Machine-learning estimates, not calculations

{"compound": "ceria (CeO2)", "space_group": "Fm-3m", "system": "vacancy of Ce next to interstitial Fe", "method": "ML-predicted HSE06", "binding energy associated with v_Ce(-4) + Fe_i(+3) → v_Ce–Fe_i(-1) [eV]": 3.92}
{"compound": "zinc-blende AlAs", "system": "Te on As's site next to interstitial Na", "method": "ML-predicted HSE06", "energy lowering upon pairing, Te_As(+1) + Na_i(+1) → Te_As–Na_i(+2) [eV]": -0.38}
{"compound": "monoclinic HfO2", "space_group": "P21/c", "system": "Si on O's site next to interstitial Cu", "method": "ML-predicted HSE06", "fixed-charge binding energy (q = +3) [eV]": 0.54}
{"compound": "wurtzite GaN", "system": "Fe on Ga's site next to Ni on Ga's site", "method": "ML-predicted HSE06", "neutral binding energy [eV]": 0.25}
{"compound": "c-BAs", "system": "In occupying one B site next to P substituting for B", "method": "surrogate HSE06", "equilibrium binding energy at the valence band's top [eV]": -0.03}
{"compound": "monoclinic Ga2O3", "system": "Mo_Ga substitution beside C on the Ga site", "method": "estimated HSE06", "binding energy (attraction positive) for C_Ga(+1) + Mo_Ga(+1) → C_Ga–Mo_Ga(+2) [eV]": 0.19}
{"compound": "C", "space_group": "Fd-3m", "system": "C vacancy as a nearest neighbour of substitutional Te on the C site", "method": "surrogate HSE06", "binding energy (positive if they attract) (Te_C(0) + v_C(-1) → Te_C–v_C(-1)) [eV]": 10.73}
{"compound": "wurtzite AlN", "space_group": "P63mc", "system": "Sc on the Al sublattice and one Fe atom in an interstitial position side by side", "method": "ML-estimated HSE06", "binding energy (positive if they attract) (Fermi level at the conduction band's bottom) [eV]": 0.44}
{"compound": "wurtzite BeO", "space_group": "P63mc", "system": "nearest-neighbor pair of an extra, interstitial O atom and Li substituting for Be", "method": "surrogate HSE06", "association energy for Li_Be(-1) + O_i(0) → Li_Be–O_i(-1) [eV]": 0.58}
{"compound": "α-Al2O3", "system": "substitutional hafnium on the aluminum sublattice next to a Li_i interstitial", "method": "ML-estimated HSE06", "stabilization energy of the pair in Hf_Al(+1) + Li_i(+1) → Hf_Al–Li_i(+2) [eV]": -0.34}
{"compound": "wurtzite ZnO", "space_group": "P63mc", "system": "Li at an interstitial site directly beside the P-on-O substitution", "method": "ML-predicted HSE06", "charge-conserving binding energy for P_O(-1) + Li_i(+1) → P_O–Li_i(0) [eV]": 0.76}
{"compound": "rutile SnO2", "system": "B on Sn's site next to interstitial H", "method": "estimated HSE06", "equilibrium binding energy at the conduction band's bottom [eV]": 1.36}